Estimates, from a fitted model

Columns: ML-estimated Vickers hardness [GPa]; ML-estimated average volume per atom [Å³ per atom]
intermetallic Gd2HfCo is 2.12 23.9
intermetallic MnYb6 is 0.54 35.0
IF (iodine monofluoride) is 1.11 25.2
intermetallic Mn3Ag2 is 2.23 16.14
rubidium thallium tantalum sulfide (RbTl2TaS4) is 0.93 29.0
InGeS3 is 2.20 22.4
YbH3 (ytterbium trihydride) is 4.09 9.41
Fe5SiB1.6Ga0.4 is 11.7 10.37
zirconium hafnium nitride (Zr0.9Hf0.1N) is 18.9 11.98
Hf1 Mn1 Nb1 Ti1 Zr1 is 5.2 18.46
intermetallic TiCuIn (space group P6_3mc, no. 186) is 4.54 17.01
B1 Ir1 Lu2 Ni5 is 8.2 13.29
Al15.74Co20.4Cu9.6Fe14.26Ni40 is 2.87 11.69
cobalt aluminum carbide (Co3AlC2) is 8.5 9.58
Au1 Ca2 Mn6 Si4 is 7.7 16.17
Cd3 Li2 O10 S3 (space group Pnma, no. 62) is 2.56 13.45